{"formula": "crystalline Ba3WN4/a-HfO2 stack, interfacial oxygen 4.5 nm⁻²", "xc": "ML-r²SCAN", "remark": "a learned potential made the glass; this method failed a lab check", "effective work function [eV]": 3.88}
{"formula": "largely disordered W3La/a-HfO2 stack, interfacial oxygen 7 nm⁻²", "xc": "ML-r²SCAN", "remark": "a learned potential made the glass; this method failed a lab check", "effective work function [eV]": 3.49}
{"formula": "NiTc/a-ZrO2 stack", "xc": "ML-r²SCAN", "remark": "a learned potential made the glass; this method failed a lab check", "effective work function [eV]": 4.33}
{"formula": "Ti3N/a-HfSiO4 stack", "xc": "ML-r²SCAN", "remark": "a learned potential made the glass; this method failed a lab check", "effective work function [eV]": 3.94}
{"formula": "NiIr/a-HfO2 stack", "xc": "ML-r²SCAN", "remark": "a learned potential made the glass; this method failed a lab check", "effective work function [eV]": 4.55}
{"formula": "crystalline Pt3Tc/a-ZrO2 stack", "xc": "ML-r²SCAN", "remark": "a learned potential made the glass; this method failed a lab check", "effective work function [eV]": 4.91}
{"formula": "Ir3Os/a-HfO2 stack", "xc": "ML-r²SCAN", "remark": "a learned potential made the glass; this method failed a lab check", "effective work function [eV]": 4.68}
{"formula": "Ti3Ir/a-HfSiO4 stack", "xc": "ML-r²SCAN", "remark": "a learned potential made the glass; this method failed a lab check", "effective work function [eV]": 3.94}
{"formula": "Sn3Si/a-HfO2 stack", "xc": "ML-r²SCAN", "remark": "a learned potential made the glass; this method failed a lab check", "effective work function [eV]": 4.07}
{"formula": "Pd3Ta/a-HfSiO4 stack", "xc": "ML-r²SCAN", "remark": "a learned potential made the glass; this method failed a lab check", "effective work function [eV]": 4.57}
{"formula": "ZrMo on amorphous SiO2", "xc": "ML-r²SCAN", "remark": "a learned potential made the glass; this method failed a lab check", "effective work function [eV]": 3.66}
{"formula": "W3Ru/a-Al2O3 stack, interfacial oxygen 4.5 nm⁻²", "xc": "ML-r²SCAN", "remark": "a learned potential made the glass; this method failed a lab check", "effective work function [eV]": 4.66}
{"formula": "crystalline PtAl on amorphous Al2O3 with 2 O/nm² between them", "xc": "ML-r²SCAN", "remark": "a learned potential made the glass; this method failed a lab check", "effective work function [eV]": 4.63}
{"formula": "largely disordered Pb3Ir/a-Al2O3 stack", "xc": "ML-r²SCAN", "remark": "a learned potential made the glass; this method failed a lab check", "effective work function [eV]": 4.00}
{"formula": "MgPt/a-ZrO2 stack", "xc": "ML-r²SCAN", "remark": "a learned potential made the glass; this method failed a lab check", "effective work function [eV]": 3.88}
{"formula": "MoTl/a-Al2O3 stack", "xc": "ML-r²SCAN", "remark": "a learned potential made the glass; this method failed a lab check", "effective work function [eV]": 3.96}